ML estimates for possibly hypothetical materials (not first-principles results)

ML-r2SCAN+rVV10 and r2SCAN gives the beryllium cadmium tin phosphide BeCdSn<sub>2</sub>P<sub>4</sub> (No. 82) a largest longitudinal piezoelectric voltage constant of 3 mV m/N.